# A fitted model's guesses for possibly hypothetical materials (not simulated directly)

## amorphous 39.9Nb₂O₅-60.1ZrO₂ (mol%)
ML-DFT (r2SCAN) results
remark: a learned potential made the glass
static dielectric constant: 23

## amorphous 46Nb₂O₅-39In₂O₃-15Ga₂O₃ (mol%)
ML-DFT (r2SCAN) results
remark: a learned potential made the glass
static dielectric constant: 18